Machine-learning estimates, not calculations

4H-SiC, nearest-neighbor pair of Ti substituting for C and a Ba_C substitution by ML-predicted HSE06 → binding energy (positive if they attract) (Ba_C(-2) + Ti_C(0) → Ba_C–Ti_C(-2)) 0.58 eV